Please note that all values here are machine-learned estimates of the indicated method's results, not actual calculations or measurements. Some random noise has been added.

Question: For the V_O defect immediately neighbouring interstitial C in wurtzite BeO, what is the pair binding energy (energy of the isolated neutral defects minus that of the neutral pair) in estimated HSE06? Answer: 5.8 eV.
At the estimated HSE06 level, the pair binding energy (neutral charge states, negative if unbound) for a pair of adjacent defects in C (Fd-3m) comprising interstitial Au and Ni at a site normally held by C is 4.1 eV.
Density functional theory with estimated HSE06 puts the pairing energy (isolated neutral defects minus neutral pair, positive if bound) for Mo on the Hf sublattice immediately neighbouring a single Cr interstitial in polar orthorhombic HfO2 at about 5.9 eV.
This section concerns Pt at an interstitial site in the first coordination shell of N at an interstitial site in wurtzite GaN, whose binding energy (energy released when two neutral defects form a neutral pair) in estimated HSE06 is about 2.96 eV.
Estimated HSE06 predicts the pair binding energy (energy of the isolated neutral defects minus that of the neutral pair) for an empty Te lattice site in zinc-blende CdTe after capturing Mo at an interstitial site to be 0.3 eV.
As for Cu2O with F substituting for O sitting right next to interstitial Mn (remark: all defects neutral), the pair binding energy with estimated HSE06 comes out at about 2.19 eV.
Evaluating the pair binding strength (energy by which the neutral pair lies below its separate neutral constituents) for the nearest-neighbour pair of a single Zn interstitial and the Sb-on-Sn substitution in litharge-type SnO with estimated HSE06 gives 0.1 eV.
Result for Cl at an interstitial site in the first coordination shell of a single Y atom replacing Zn in zinc-blende ZnTe, estimated HSE06 level, binding energy (drop in energy from two distant neutral defects to one neutral pair): about 2.7 eV.
Estimated HSE06 | W occupying one La site adjacent to Sc at an interstitial site in hexagonal La2O3 | association energy (energy released on pairing, with all species neutral) | about 2.0 eV
What does estimated HSE06 give for the binding energy (separated minus paired, all defects neutral) of a pair of adjacent defects in SnO comprising the P_Sn substitutional defect and a single Br atom replacing O? about 0.6 eV.
